Output of a DFT surrogate for possibly hypothetical materials

V2PdPt (P4/mmm) was studied in ML-r²SCAN, where its Curie Weiss temperature equals -866 K.
Within ML-r²SCAN, CaGd2S2F4 (I4/mmm) is found to have a Curie Weiss temperature of -3 K.